Surrogate-model predictions for real and hypothetical materials.

[ML-DFT-HSE06] Be3WN4 in Pmc21, N vacancy (remark: further charges may be stable): E(0/+1) - E_VBM = 3.02 eV
[ML-r2SCAN with HSE06 band edges] HfO2 in Pbca, No. 61, interstitial hafnium (Hf_i) (remark: further charges may be stable): E(0/+1) - E_VBM = 4.46 eV
[ML-DFT-HSE06] Ge2PtSe6 in Pm, No. 6, fluorine replacing selenium (FSe) (remark: further charges may be stable): E(0/+1) - E_VBM = 0.61 eV
[ML-DFT-HSE06] O25Ta9V in I-4, No. 82, nitrogen replacing oxygen (N_O) (remark: further charges may be stable): E(0/+1) - E_VBM = 1.05 eV
[ML-DFT-HSE06] Ga7InO12 in P-1, Si on Ga's site (remark: further charges may be stable): E(0/+1) - E_VBM = 3.92 eV
[ML-r2SCAN with HSE06 band edges] C10H14O2 in P21, O vacancy (remark: further charges may be stable): E(0/+1) - E_VBM = 1.14 eV
[ML-r2SCAN with HSE06 band edges] Be2Ge2PSb3 in C2, No. 5, missing phosphorus atom (VP) (remark: further charges may be stable): E(0/+1) - E_VBM = 0.12 eV
[ML-r2SCAN with HSE06 band edges] LaO4V in I4_1/amd, No. 141, hydrogen at an interstitial site (H_i) (remark: further charges may be stable): E(0/+1) - E_VBM = 3.45 eV
[ML-r2SCAN with HSE06 band edges] Ruddlesden–Popper Li2O7SrTa2 in I4/mmm, No. 139, hydrogen at an interstitial site (H_i) (remark: further charges may be stable): E(0/+1) - E_VBM = 3.75 eV
[ML-DFT-HSE06] As3Be2PSn2 in C2, No. 5, antimony replacing tin (SbSn) (remark: further charges may be stable): E(0/+1) - E_VBM = 1.05 eV
[ML-DD-RSH-CAM] As3B2In in Cc, No. 9, arsenic-on-indium antisite (AsIn) (remark: further charges may be stable): E(0/+1) - E_VBM = 0.60 eV
[ML-r2SCAN with HSE06 band edges] Bi2Cs4O5 in Cm, No. 8, bromine replacing oxygen (BrO) (remark: further charges may be stable): E(0/+1) - E_VBM = 2.34 eV
[ML-DFT-HSE06] HgS2Zn in P-4m2, No. 115, hydrogen at an interstitial site (H_i) (remark: further charges may be stable): E(0/+1) - E_VBM = 1.55 eV
[ML-r2SCAN+rVV10 with HSE06 band edges] Bi2O4Sr in C2/m, No. 12, scandium replacing strontium (ScSr) (remark: further charges may be stable): E(0/+1) - E_VBM = 3.55 eV
[ML-r2SCAN+rVV10 with HSE06 band edges] AgBiP2Se6 in R-3, No. 148, fluorine replacing selenium (FSe) (remark: further charges may be stable): E(0/+1) - E_VBM = 0.84 eV
[ML-DFT-HSE06] PRhSe in P2_13, No. 198, missing selenium atom (VSe) (remark: further charges may be stable): E(0/+1) - E_VBM = 0.74 eV
[ML-DD-RSH-CAM] BS2 in P2_1/c, No. 14, chlorine replacing sulfur (ClS) (remark: further charges may be stable): E(0/+1) - E_VBM = 1.43 eV
[ML-DFT-HSE06] AgAl2AsS2 in I-4m2, No. 119, chromium replacing aluminum (CrAl) (remark: further charges may be stable): E(0/+1) - E_VBM = 0.16 eV
[ML-DD-RSH-CAM] Sc2O3 in Fddd, Br on O's site (remark: further charges may be stable): E(0/+1) - E_VBM = 5.91 eV
[ML-DFT-HSE06] Ba3Sn2 in P4_32_12, No. 96, antimony replacing tin (SbSn) (remark: further charges may be stable): E(0/+1) - E_VBM = 0.66 eV
[ML-DD-RSH-CAM] Ca4N12P6S in I-43m, No. 217, missing sulfur atom (VS) (remark: further charges may be stable): E(0/+1) - E_VBM = 3.48 eV
[ML-DFT-HSE06] GaInP2 in P-4m2, No. 115, missing phosphorus atom (VP) (remark: further charges may be stable): E(0/+1) - E_VBM = 1.18 eV
[ML-r2SCAN with HSE06 band edges] MgO4Zn3 in Cm, No. 8, bromine replacing oxygen (BrO) (remark: further charges may be stable): E(0/+1) - E_VBM = 3.03 eV
[ML-DFT-HSE06] B2S6Sr3 in C2/c, No. 15, lanthanum replacing strontium (LaSr) (remark: further charges may be stable): E(0/+1) - E_VBM = 2.70 eV
[ML-DFT-HSE06] Au5Na3S4 in R-3m, No. 166, bromine replacing sulfur (BrS) (remark: further charges may be stable): E(0/+1) - E_VBM = 1.55 eV
[ML-DFT-HSE06] TlGa31O48 in P1, interstitial Ga (remark: further charges may be stable): E(0/+1) - E_VBM = 3.86 eV
[ML-DD-RSH-CAM] CdP2Si chalcopyrite, arsenic replacing silicon (AsSi) (remark: further charges may be stable): E(0/+1) - E_VBM = 1.58 eV
[ML-r2SCAN+rVV10 with HSE06 band edges] CdMgP4Zn2 in P2_1, No. 4, phosphorus-on-cadmium antisite (PCd) (remark: further charges may be stable): E(0/+1) - E_VBM = 0.76 eV
[ML-DD-RSH-CAM] AgORb in I4/mmm, No. 139, missing oxygen atom (VO) (remark: further charges may be stable): E(0/+1) - E_VBM = 1.77 eV
[ML-r2SCAN with HSE06 band edges] AgBiSCl2 in Cmcm, Sr on Ag's site (remark: further charges may be stable): E(0/+1) - E_VBM = 1.92 eV
[ML-DFT-HSE06] Sc2SeS2 in C2/m, Zr on Sc's site (remark: further charges may be stable): E(0/+1) - E_VBM = 1.70 eV
[ML-DFT-HSE06] Ba7O8Pt in P4/n, No. 85, vanadium replacing barium (remark: further charges may be stable): E(0/+1) - E_VBM = 2.09 eV